- Sn4(P2S6)3 (space group P-1, #2), As_S: ML-HSE06 hybrid DFT (remark: further charges may be stable) (+1/0) CTL above the VBM 0.69 eV
- MgSbO2Cl (space group P21/m), F on O's site: ML-HSE06 hybrid DFT (remark: further charges may be stable) (+1/0) CTL above the VBM 3.13 eV
- Ca2MgBi2 (space group Cmc21), Bi vacancy: ML-HSE06 hybrid DFT (remark: further charges may be stable) (+1/0) CTL above the VBM 0.76 eV
- Tl2SrTe2 (space group R-3m, #166), Sn_Tl: ML-HSE06 hybrid DFT (remark: further charges may be stable) (+1/0) CTL above the VBM 0.79 eV
- ZnCd3Hg2Te2Se4 (space group Pc, #7), Se_i: ML-HSE06 hybrid DFT (remark: further charges may be stable) (+1/0) CTL above the VBM 0.21 eV
- YCu3Te3 (space group R-3, #148), Y_Cu: ML-r2SCAN with HSE06 band edges (remark: further charges may be stable) (+1/0) CTL above the VBM 0.89 eV
- In3AlP4 (space group P-43m, #215), P_In: ML-r2SCAN+rVV10 with HSE06 band edges (remark: further charges may be stable) (+1/0) CTL above the VBM 1.28 eV
- LaMg3Bi3 (space group R-3, #148), Zr_La: ML-r2SCAN+rVV10 with HSE06 band edges (remark: further charges may be stable) (+1/0) CTL above the VBM 0.49 eV
- NiSO4 (space group Cmcm, #63), Mg_Ni: ML-DD-RSH-CAM (remark: further charges may be stable) (+1/0) CTL above the VBM 1.35 eV
- CaBi2O4 (space group C2/m, #12), In_O: ML-r2SCAN with HSE06 band edges (remark: further charges may be stable) (+1/0) CTL above the VBM 2.41 eV
- tetragonal PtS, H_i: ML-DD-RSH-CAM (remark: further charges may be stable) (+1/0) CTL above the VBM 1.62 eV
- monoclinic SrNb2O6, Cl_O: ML-r2SCAN with HSE06 band edges (remark: further charges may be stable) (+1/0) CTL above the VBM 4.07 eV
- CdS (space group P63mc, #186), Dy_Cd: ML-r2SCAN+rVV10 with HSE06 band edges (remark: further charges may be stable; 4f levels left out) (+1/0) CTL above the VBM 2.15 eV
- Ag2VO2(AsO4) (space group P-1, #2), H_i: ML-HSE06 hybrid DFT (remark: further charges may be stable) (+1/0) CTL above the VBM 1.65 eV
- scheelite-type SmVO4, O_i: ML-HSE06 hybrid DFT (remark: further charges may be stable; 4f levels left out) (+1/0) CTL above the VBM 1.11 eV
- BaAcVFeO5 (space group P3m1, #156), Fe_i: ML-HSE06 hybrid DFT (remark: further charges may be stable) (+1/0) CTL above the VBM 1.50 eV
- MgBe2Cd5Se8 (space group Pmc21, #26), Se_Cd: ML-HSE06 hybrid DFT (remark: further charges may be stable) (+1/0) CTL above the VBM 0.52 eV
- CuHg2GaS4 (space group I-4, #82), Si_Ga: ML-HSE06 hybrid DFT (remark: further charges may be stable) (+1/0) CTL above the VBM 0.94 eV
- Hf3ZrS8 (space group R-3m), Cl on S's site: ML-HSE06 hybrid DFT (remark: further charges may be stable) (+1/0) CTL above the VBM 1.66 eV
- Ga8Sn3GeO20 (space group P-1, #2), Si_Ga: ML-HSE06 hybrid DFT (remark: further charges may be stable) (+1/0) CTL above the VBM 3.78 eV
- Y2(CO3)3 (space group I213, #199), N_O: ML-r2SCAN with HSE06 band edges (remark: further charges may be stable) (+1/0) CTL above the VBM 2.41 eV
- CuBiO2 (space group R-3m, #166), Mg_Cu: ML-HSE06 hybrid DFT (remark: further charges may be stable) (+1/0) CTL above the VBM 1.71 eV
- Ba3SrZn2W2O12 (space group R3m), interstitial H: ML-HSE06 hybrid DFT (remark: further charges may be stable) (+1/0) CTL above the VBM 3.85 eV
- Sr6Y2Ga4O15 (space group C2, #5), vanadium incorporated on the Y sublattice: ML-HSE06 hybrid DFT (remark: further charges may be stable) (+1/0) CTL above the VBM 2.56 eV
- Ag2BeGeTe4 (space group I-4, #82), Te_Ge: ML-HSE06 hybrid DFT (remark: further charges may be stable) (+1/0) CTL above the VBM 0.22 eV
- RbYS2 (space group R-3m, #166), Zr_Y: ML-HSE06 hybrid DFT (remark: further charges may be stable) (+1/0) CTL above the VBM 2.67 eV
- Cu2HgGeSeS3 (space group Cm), interstitial H: ML-HSE06 hybrid DFT (remark: further charges may be stable) (+1/0) CTL above the VBM 0.93 eV
- β-Sb2O3, N_O: ML-r2SCAN with HSE06 band edges (remark: further charges may be stable) (+1/0) CTL above the VBM 0.51 eV
- PdP2 (space group P43212, #96), v_P: ML-HSE06 hybrid DFT (remark: further charges may be stable) (+1/0) CTL above the VBM 0.50 eV
- Na6CdF8 (space group Pm, #6), Cd_Na: ML-HSE06 hybrid DFT (remark: further charges may be stable) (+1/0) CTL above the VBM 5.65 eV
- P2SeS2 (space group P21/c, #14), I_Se: ML-DD-RSH-CAM (remark: further charges may be stable) (+1/0) CTL above the VBM 1.62 eV
- BaCa2Sb2 (space group P-3m1), Se on Sb's site: ML-HSE06 hybrid DFT (remark: further charges may be stable) (+1/0) CTL above the VBM 1.76 eV